{"formula": "amorphous Ta48Hf47Ba5 oxide", "xc": "ML-r2SCAN+rVV10", "remark": "a learned potential made the glass", "formation energy [eV/atom]": -3.37}
{"formula": "amorphous Si24Zr9.4Al5.9O30.3N30.3", "xc": "ML-r2SCAN+rVV10", "remark": "a learned potential made the glass", "formation energy [eV/atom]": -2.14}
{"formula": "amorphous Zn58In29W13 oxide", "xc": "ML-r2SCAN+rVV10", "remark": "a learned potential made the glass", "formation energy [eV/atom]": -1.77}
{"formula": "amorphous AsSbSe (atomic ratio As:Sb:Se = 22:38:40)", "xc": "ML-r2SCAN+rVV10", "remark": "a learned potential made the glass", "formation energy [eV/atom]": -0.05}
{"formula": "amorphous Zr56Fe44 at 2.161 g/cm³", "xc": "ML-r2SCAN+rVV10", "remark": "a learned potential made the glass", "formation energy [eV/atom]": 0.18}
{"formula": "amorphous GeSbSe (atomic ratio Ge:Sb:Se = 18:14:68)", "xc": "ML-r2SCAN+rVV10", "remark": "a learned potential made the glass", "formation energy [eV/atom]": -0.17}
{"formula": "amorphous Mg36.8Ge12.3O30N20.9", "xc": "ML-r2SCAN+rVV10", "remark": "a learned potential made the glass", "formation energy [eV/atom]": -1.80}
{"formula": "amorphous Si57La31B12 oxide", "xc": "ML-r2SCAN+rVV10", "remark": "a learned potential made the glass", "formation energy [eV/atom]": -3.20}
{"formula": "amorphous Ta15.5Hf10.6Ba6.9O66.9", "xc": "ML-r2SCAN+rVV10", "remark": "a learned potential made the glass", "formation energy [eV/atom]": -3.35}
{"formula": "CoMoB glass (atomic ratio Co:Mo:B = 70:7:23)", "xc": "ML-r2SCAN", "remark": "a learned potential made the glass", "formation energy [eV/atom]": 0.04}
{"formula": "amorphous Te19.8B11.9La4.3O64", "xc": "ML-r2SCAN+rVV10", "remark": "a learned potential made the glass", "formation energy [eV/atom]": -1.82}
{"formula": "amorphous Si91H9 at 2.555 g/cm³", "xc": "ML-r2SCAN+rVV10", "remark": "a learned potential made the glass", "formation energy [eV/atom]": 0.28}
{"formula": "amorphous Ag57Ta43 oxide", "xc": "ML-r2SCAN+rVV10", "remark": "a learned potential made the glass", "formation energy [eV/atom]": -2.08}
{"formula": "amorphous Si17.7B12.5Sr4.4Zr2.2O63.1", "xc": "ML-r2SCAN+rVV10", "remark": "a learned potential made the glass", "formation energy [eV/atom]": -2.93}
{"formula": "amorphous Ga69Ge22Co9 oxide", "xc": "ML-r2SCAN+rVV10", "remark": "a learned potential made the glass", "formation energy [eV/atom]": -1.93}
{"formula": "amorphous GeSbSe (atomic ratio Ge:Sb:Se = 30:36:34)", "xc": "ML-r2SCAN+rVV10", "remark": "a learned potential made the glass", "formation energy [eV/atom]": -0.02}
{"formula": "amorphous Ge14.3W8.5Sn7.6O69.5", "xc": "ML-r2SCAN+rVV10", "remark": "a learned potential made the glass", "formation energy [eV/atom]": -1.85}
{"formula": "amorphous Ni73Ta12B15", "xc": "ML-r2SCAN", "remark": "a learned potential made the glass", "formation energy [eV/atom]": -0.14}
{"formula": "amorphous SbSeS (atomic ratio Sb:Se:S = 27:42:31)", "xc": "ML-r2SCAN+rVV10", "remark": "a learned potential made the glass", "formation energy [eV/atom]": -0.07}
{"formula": "amorphous La15.1Y11.2Hf6.6Al5.8O61.3", "xc": "ML-r2SCAN+rVV10", "remark": "a learned potential made the glass", "formation energy [eV/atom]": -3.70}
{"formula": "amorphous Zr41La34Hf25 oxide", "xc": "ML-r2SCAN+rVV10", "remark": "a learned potential made the glass", "formation energy [eV/atom]": -3.74}
{"formula": "amorphous Al18.8La11.5Ti4.6Hf3.5O61.6", "xc": "ML-r2SCAN+rVV10", "remark": "a learned potential made the glass", "formation energy [eV/atom]": -3.49}
{"formula": "amorphous Fe56Ti21P23", "xc": "ML-r2SCAN", "remark": "a learned potential made the glass", "formation energy [eV/atom]": -0.35}
{"formula": "amorphous WPTe (atomic ratio W:P:Te = 19:37:44)", "xc": "ML-r2SCAN+rVV10", "remark": "a learned potential made the glass", "formation energy [eV/atom]": 0.01}
{"formula": "amorphous Hf16.2Y15.8Ti4O64", "xc": "ML-r2SCAN+rVV10", "remark": "a learned potential made the glass", "formation energy [eV/atom]": -3.77}
{"formula": "amorphous Ca47Ti38W15", "xc": "ML-r2SCAN", "remark": "a learned potential made the glass", "formation energy [eV/atom]": 0.30}
{"formula": "amorphous GeSbSe (atomic ratio Ge:Sb:Se = 42:17:41)", "xc": "ML-r2SCAN+rVV10", "remark": "a learned potential made the glass", "formation energy [eV/atom]": -0.06}
{"formula": "amorphous CN:H (41 at.% C, 6 at.% N and 53 at.% H, mass density 2.972 g cm⁻³)", "xc": "ML-r2SCAN+rVV10", "remark": "a learned potential made the glass", "formation energy [eV/atom]": 0.18}
{"formula": "amorphous Ta19.9Ti8.3Nb1.5O70.2", "xc": "ML-r2SCAN+rVV10", "remark": "a learned potential made the glass", "formation energy [eV/atom]": -3.09}
{"formula": "a-Te61Sb31Si8", "xc": "ML-r2SCAN+rVV10", "remark": "a learned potential made the glass", "formation energy [eV/atom]": 0.02}
{"formula": "amorphous W75Si20B5 oxide", "xc": "ML-r2SCAN+rVV10", "remark": "a learned potential made the glass", "formation energy [eV/atom]": -2.33}
{"formula": "amorphous Sb14Ag6S55Te25", "xc": "ML-r2SCAN+rVV10", "remark": "a learned potential made the glass", "formation energy [eV/atom]": 0.02}